ML estimates for real and hypothetical materials (not simulated directly):

ML-r2SCAN run on orthorhombic ScZr3Ir4 (Pmmm) finished: predicted band-gap energy = 0.00 eV
ML-r2SCAN run on Ag2Zn3O4 (P-3m1) finished: predicted band-gap energy = 0.00 eV
ML-r2SCAN run on orthorhombic Sm3Cu2Ga3 (Cmcm) (remark: 4f levels left out) finished: predicted band-gap energy = 0.00 eV
ML-r2SCAN+rVV10 run on Ba2Au2BiAs (P-6m2) finished: predicted band-gap energy = 0.00 eV
ML-r2SCAN run on tetragonal CsSrBe2Zn4As5 (P4/mmm) finished: predicted band-gap energy = 0.37 eV
ML-PBEsol run on tetragonal CaGaN (P4/nmm) finished: predicted band-gap energy = 0.00 eV
ML-r2SCAN run on tetragonal Ni2Sb3Ru6S9 (P4_2/nmc) finished: predicted band-gap energy = 0.00 eV
ML-r2SCAN+rVV10 run on AsP3N6 (P-43m) finished: predicted band-gap energy = 3.47 eV